Machine-learning estimates, not calculations

Fd-3m SrPd2(100) on Fm-3m TiC(100) by ML-r2SCAN+rVV10 => work of separation 2 J/m²
cubic K2PdCl6 (110)/orthorhombic La3TaO7 (001) stack by ML-r2SCAN+rVV10 => work of separation 0.86 J/m²
Fm-3m Li2Se(111) on P63/mmc AgCoO2(0001) by ML-r2SCAN+rVV10 => work of separation 1.72 J/m²
trigonal CaZn2As2 (0001)/tetragonal Zr3GeO8 (001) stack by ML-r2SCAN+rVV10 => work of separation 0.79 J/m²
α-V3S (110)/bcc Nb (111) stack by ML-r2SCAN+rVV10 => work of separation 3.7 J/m²
FeB-type ZrGe (010)/hexagonal Tc (0001) stack by ML-r2SCAN+rVV10 => work of separation 3.64 J/m²
cubic TiIr3 (110)/B2 TiRe (100) stack by ML-r2SCAN+rVV10 => work of separation 5.96 J/m²
P63/mmc BN(0001) on F-43m InAs(110) by ML-r2SCAN+rVV10 => work of separation 0.25 J/m²
orthorhombic Ir2Si (001)/rhombohedral KErTe2 (10-14) stack by ML-r2SCAN+rVV10 (remark: this method failed a lab check: work of separation) => work of separation 1.4 J/m²
tetragonal TaO2 (100)/cubic Mg2Sn (110) stack by ML-r2SCAN+rVV10 (remark: this method failed a lab check: work of separation) => work of separation 1.24 J/m²
orthorhombic Pd3Te2 (010)/hexagonal TaS2 (0001) stack by ML-r2SCAN+rVV10 => work of separation 0.91 J/m²
orthorhombic Cu3Ge (001)/tetragonal TeO2 (101) stack by ML-r2SCAN+rVV10 (remark: this method failed a lab check: work of separation) => work of separation 0.91 J/m²
C40 TaGe2 (10-11)/cubic LaZn (100) stack by ML-r2SCAN+rVV10 => work of separation 2.85 J/m²
hexagonal Mg (0001)/bcc W (100) stack by ML-r2SCAN+rVV10 => work of separation 2.93 J/m²
L12 NbRh3 (110)/cubic SrPd2 (111) stack by ML-r2SCAN+rVV10 => work of separation 2.62 J/m²
trigonal Ti3O (0001)/antifluorite K2S (111) stack by ML-r2SCAN+rVV10 (remark: this method failed a lab check: work of separation) => work of separation 0.48 J/m²